Surrogate-model predictions for materials that may not exist.

Ca7Ag3 (010) (Pbca); ML-r2SCAN; work function 2.8 eV
CaCuN (P4/mmm), (210) surface; ML-r2SCAN; work function 3.0 eV
Hf2Sn (103) (I4/mmm); ML-r2SCAN; work function 4.3 eV
SiNiAsIr3 (023) (Cm); ML-r2SCAN; work function 5.0 eV